Approximate values: calculated results with some random noise added.

When In for Ge in plane 2 (site 4, with 2 Ge and 2 Si as neighbours) at a contact of amorphous Ti0.33(Si,Ge)0.67 on Si0.5Ge0.5, sample 3 is treated with approximate r2SCAN (Ansatz, unrelaxed, spin orbit: False), the shift of the electron barrier is about 0.59 eV.
Question: For a-Ti0.50Si0.50/Si (contact sample 23, dopant: B_Si, plane 2, site 1, NN: 4 Si), what is the shift of the electron barrier in approximate r2SCAN (VASP, relaxed)? Answer: 0.20 eV.
With exchange and correlation described by approximate HSE06 + spin-orbit coupling, the shift of the electron barrier for Ga_Ge at the a-Ti0.50(Si,Ge)0.50/Si0.5Ge0.5 interface (layer 1, site 4, neighbors: 3 Ti + 2 Ge + 1 Si, sample 9) is about 0.11 eV.
Evaluating the shift of the electron barrier for a-Co0.50Si0.50/Si (contact sample 2, dopant: P_Si, plane 2, site 2, NN: 4 Si) with approximate HSE06 + spin-orbit coupling gives about -0.29 eV.
The approximate HSE06 + spin-orbit coupling shift of the electron barrier for the selenium atom replacing silicon at film site 1, with 2 titanium and 4 silicon neighbours, in wide sample 2 of an amorphous Ti0.50Si0.50 contact to silicon is 0.07 eV.
The shift of the electron barrier that approximate r2SCAN (VASP, relaxed) assigns to In for Si in plane 2 (site 1, with 1 Ge and 3 Si as neighbours) at a contact of amorphous Ti0.33(Si,Ge)0.67 on Si0.5Ge0.5, sample 4 is 0.24 eV.
Based on approximate HSE06 + spin-orbit coupling, the shift of the electron barrier for B replacing Ge at site 5 of an amorphous Ti0.33(Si,Ge)0.67 film in contact with Si0.5Ge0.5 (sample 4, coordination: 3 Ti, 2 Ge, 1 Si) is estimated at -0.11 eV.
Within approximate r2SCAN (VASP, relaxed), the shift of the electron barrier for the As-doped a-Ti0.50(Si,Ge)0.50/Si0.5Ge0.5 contact (sample 9, dopant on Ge site 3 in plane 5, with 3 Ge and 1 Si neighbors) comes to -0.78 eV.
The approximate r2SCAN (Ansatz, unrelaxed, spin orbit: False) number for the shift of the electron barrier of the In-doped a-Ti0.50(Si,Ge)0.50/Si0.5Ge0.5 contact (sample 5, dopant on Ge site 3 in plane 2, with 2 Ge and 2 Si neighbors) is 0.4 eV.
For reference, the approximate r2SCAN (VASP, relaxed, k points: 6) shift of the electron barrier for a-Ti0.50Si0.50/Si (contact sample 21, dopant: B_Si, plane 3, site 1, NN: 4 Si) is about 0.59 eV.
For the shift of the electron barrier for the P-doped a-Ti0.50(Si,Ge)0.50/Si0.5Ge0.5 contact (sample 9, dopant on Ge site 3 in plane 5, with 3 Ge and 1 Si neighbors), the approximate r2SCAN (Ansatz, on VASP's structure) value is about -0.73 eV.
